Machine-learning estimates, not calculations

estimated r2SCAN+rVV10 gives P42/mnm CrO2(100) on Im-3m Ta(100) a work of separation per unit area of 4 J m-2.

estimated r2SCAN+rVV10 predicts that a film of ErSb (100) [Fm-3m] on BaO (100) [Fm-3m] (remark: this method failed a lab check: work of separation) has a work of separation per unit area of 0.62 J m-2.

estimated r2SCAN+rVV10 gives P4/mmm FePt(101) on R-3m KLaTe2(0001) (remark: this method failed a lab check: work of separation) a work of separation per unit area of 0.37 J m-2.

estimated r2SCAN+rVV10 gives a film of W (100) [Im-3m] on TbAs (100) [Fm-3m] a work of separation per unit area of 2.77 J m-2.